Estimates, from a fitted model

# ML-estimated specific resistance [μΩ cm]; ML-estimated Debye temperature [kelvin]; ML-estimated total thermal conductivity [W/(cm K)]
AuGa3B4 (gold gallium boride) is 28.2 448 0.280
Li2Ca6CoSn4 is 131 270 0.0124
AsPt2 is 58 198 0.145
Pd3Sn2S2 (palladium tin sulfide) is 65 216 0.122
HoCo2SiB2 is 54 513 0.191
TmNb2Ge2 (thulium niobium germanide) is 62 334 0.153